Output of a DFT surrogate for known or invented materials:

crystal; space group; case; theory; remark; result
molybdenum monoboride; I4₁/amd; -; ML-r2SCAN meta-GGA; -; average linear thermal expansion coefficient at 300 K 5.5 10⁻⁶/K
SmBiO3; Pnma; -; ML-HSE06 hybrid DFT; -; formation energy -2.31 eV/atom
Ru₆Ti₅Hf; Immm; (001) surface plane; ML-r2SCAN meta-GGA; -; specific surface energy 2.79 J m⁻²
Ru₄UPa; F-43m; -; ML-r2SCAN meta-GGA; -; estimated energy gap 0.00 eV
ordered Hg₀.₂₅Cd₀.₇₅S; P-43m; Li_Hg defect; an ML model of the study of a defect (r²SCAN+rVV10, against HSE06's band edges, with one trapped carrier's self-interaction removed); further charges may be stable; E_form (mid-gap Fermi level, growth conditions favoring the defect) 0.35 eV
Y2OS2; Immm; -; ML-r2SCAN meta-GGA; -; average LTC at 300 K excluding isotope scattering, from r2SCAN Boltzmann transport calculations 9.2 W/m·K
Bi₂Se₃O₁₀; C2/c; F_O defect; ML-r²SCAN with HSE06 band edges; further charges may be stable; acceptor ionization energy (0/-) 3.12 eV
W₁₅InN₈Cl₈; C2/m; -; ML-r2SCAN meta-GGA; -; bulk modulus 49.3 GPa
V2O5; P21/m; Mo on V's site; ML-HSE06 hybrid DFT; further charges may be stable; (+/0) level relative to the valence band maximum 2.36 eV
Ru₃Nb₂Ge₂; P3m1; -; ML-r2SCAN meta-GGA; -; εs 53.2
amorphous Al–Si–Y–O–N (14.4 at.% Al, 13.2 at.% Si, 12.4 at.% Y, 46.8 at.% O and 13.2 at.% N); -; -; an ML model of a learned potential; -; mass density ρm 3.66 g/cc
amorphous Si0.5Ta0.5O1.93N0.21 on AlGaAs2; -; -; ML-r²SCAN with hybrid band edges; "a learned potential made the glass; this method failed a lab check"; electron barrier height 0.70 eV
amorphous Ta–Al–O (26.9 at.% Ta, 2.3 at.% Al and 70.8 at.% O); -; -; ML-r²SCAN+rVV10; a learned potential made the glass; formation energy per atom (E_form) -3.04 eV/atom
NiCu3; Pm-3m; Cu migration by the interstitial mechanism, path: the easiest; ML-r²SCAN on a learned potential's paths; -; migration energy ΔEm 0.16 eV
ML ZrNCl/Ga(010) interface; -; -; ML-r²SCAN+rVV10; -; ideal work of separation (unrelaxed) 0.19 J m⁻²
amorphous As81Ta11Al8 oxide; -; -; an ML model of a learned potential; -; mass density ρm 3.94 g/cc